Estimated by a model fitted to DFT

Crystal; Symmetry; System; Theory; Remark; Result
monoclinic zirconia; P2₁/c, No. 14; defect pair of a Fe dopant on a Zr site and a Fe dopant on a Zr site; surrogate HSE06 hybrid DFT; -; binding energy of the complex ((Fe_Zr-Fe_Zr) (q = -3) formed from Fe_Zr (q = -2) + Fe_Zr (q = -1), positive if bound) -0.24 eV
zinc-blende indium phosphide; F-43m, No. 216; defect pair of an interstitial Cl atom and an interstitial Mn atom; ML-predicted HSE06 hybrid DFT; -; binding energy of the complex ((Clᵢ-Mnᵢ) (q = +1) formed from Clᵢ (q = 0) + Mnᵢ (q = +1), positive if bound) 0.83 eV
HfZrO₄ (HZO); Pc, No. 7; defect pair of a Li dopant on a Hf site and a Lu dopant on a Hf site, ordered alloy phase; ML-predicted HSE06 hybrid DFT; -; binding energy of the complex ((Li_Hf-Lu_Hf) (q = 0) formed from Li_Hf (q = +1) + Lu_Hf (q = -1), positive if bound) 1.02 eV
ZnTe (zinc telluride); F-43m, No. 216; defect pair of a missing Zn atom and an interstitial F atom; surrogate HSE06 hybrid DFT; -; binding energy of the complex ((v_Zn-Fᵢ) (q = -3) formed from v_Zn (q = -2) + Fᵢ (q = -1), positive if bound) -0.74 eV
zircon-type hafnium silicate; -; C interstitial migration, doubly positive; surrogate r2SCAN meta-GGA; -; migration barrier 1.73 eV
alpha-quartz silica; -; defect pair of a B dopant on a Si site and a Te dopant on an O site; ML-predicted HSE06 hybrid DFT; -; binding energy of the complex (neutral pair from neutral constituents, positive if bound) 3.08 eV
silicon-I; -; defect pair of S at a substitutional site and an interstitial Fe atom; estimated HSE06 hybrid DFT; -; binding energy of the complex ((S_Si-Feᵢ) (q = +2) formed from S_Si (q = +1) + Feᵢ (q = +1), positive if bound) 0.31 eV
monoclinic hafnium oxide; -; defect pair of a missing O atom and an interstitial Li atom; estimated HSE06 hybrid DFT; -; binding energy of the complex (neutral pair from neutral constituents, positive if bound) 1.35 eV
InGaZnO4; P2/m; Cd on In's site next to Sc on Ga's site, an ordered alloy; ML-HSE06 hybrid DFT; -; binding energy of the complex (neutral pair from neutral constituents, positive if bound) 0.06 eV
CuAu-I ordered InGaAs2; P-4m2; Sb on In's site next to interstitial Be, an ordered alloy; ML-HSE06 hybrid DFT; -; binding energy of the complex ((Sb_In-Beᵢ) (q = +1) formed from Sb_In (q = +2) + Beᵢ (q = +2) + 3 e⁻, positive if bound) -0.37 eV
diamond-cubic Ge; Fd-3m; Al on Ge's site next to Be on Ge's site; ML-HSE06 hybrid DFT; shallow levels aren't counted; (1−/2−) charge transition level above the VBM 0.23 eV
cubic yttrium oxide; Ia-3, No. 206; defect pair of an Al dopant on an Y site and a Cl dopant on an O site; ML-HSE06 hybrid DFT; -; binding energy of the complex ((Al_Y-Cl_O) (q = +4) formed from Al_Y (q = +2) + Cl_O (q = +2), positive if bound) 0.7 eV
β-Ga2O3; C2/m; Li on Ga's site next to interstitial O; ML-estimated HSE06 hybrid DFT; shallow levels aren't counted; (0/1−) charge transition level above the VBM 1.85 eV
GaSb; F-43m; Sn migration by the vacancy mechanism, zinc-blende, on Ga's site, paired with a vacancy of Ga, charge 0; ML-r2SCAN meta-GGA; -; migration barrier 1.7 eV
α-alumina; R-3c, No. 167; defect pair of an interstitial Cu atom and an interstitial N atom; ML-predicted HSE06 hybrid DFT; -; binding energy of the complex ((Cuᵢ-Nᵢ) (q = 0) formed from Cuᵢ (q = +1) + Nᵢ (q = -1), positive if bound) 1.1 eV
2H-WSe2; P63/mmc; Ni on W's site next to Ta on W's site; surrogate HSE06 hybrid DFT; shallow levels aren't counted; (0/1−) charge transition level above the VBM 0.14 eV
zinc-blende ZnS; -; Sb interstitial migration, singly positive; ML-r2SCAN meta-GGA; -; migration barrier 0.77 eV
3C-silicon carbide; -; vacancy-assisted diffusion of substitutional Re on Si sites, doubly negative; estimated HSE06 hybrid DFT; -; migration barrier 3.65 eV
wurtzite gallium nitride; -; defect pair of a C dopant on a N site and a N interstitial; ML-estimated HSE06 hybrid DFT; -; binding energy of the complex ((C_N-Nᵢ) (q = 0) formed from C_N (q = -1) + Nᵢ (q = +1), positive if bound) 1.38 eV
zinc-blende boron nitride; -; Ge interstitial migration, net charge 0; ML-predicted r2SCAN meta-GGA; -; migration barrier 1.75 eV
ZnSe; F-43m; Sn migration by the vacancy mechanism, zinc-blende, on Zn's site, paired with a vacancy of Zn, charge -2; estimated r2SCAN meta-GGA; -; migration barrier 1.62 eV
cubic ceria; -; defect pair of a N dopant on an O site and an interstitial F atom; ML-HSE06 hybrid DFT; shallow levels aren't counted; (4+/3+) charge transition level above the VBM 1.35 eV
antiferrodistortive strontium titanate; -; defect pair of a La dopant on a Sr site and a Zn dopant on a Sr site; ML-HSE06 hybrid DFT; -; binding energy of the complex (E_F at the CBM, positive if bound) -0.01 eV
zinc-blende GeSi; -; defect pair of a Ge-on-Si antisite and a P dopant on a Ge site, ordered alloy phase; ML-HSE06 hybrid DFT; shallow levels aren't counted; (0/1−) charge transition level below the CBM 0.07 eV
zinc-blende aluminum arsenide; -; Ca interstitial migration, doubly positive; ML-HSE06 hybrid DFT; -; migration barrier 1.55 eV
cubic indium oxide; -; defect pair of a C dopant on an O site and an interstitial Cu atom; estimated HSE06 hybrid DFT; -; binding energy of the complex ((C_O-Cuᵢ) (q = 0) formed from C_O (q = +2) + Cuᵢ (q = +1) + 3 e⁻, positive if bound) 1.17 eV
rutile SnO2; P42/mnm; N on O's site next to N on O's site; ML-predicted HSE06 hybrid DFT; shallow levels aren't counted; (4+/3+) charge transition level above the VBM 1.19 eV
wurtzite aluminum nitride; -; defect pair of a Ti dopant on an Al site and an interstitial Co atom; surrogate HSE06 hybrid DFT; shallow levels aren't counted; (3+/2+) charge transition level above the VBM 0.93 eV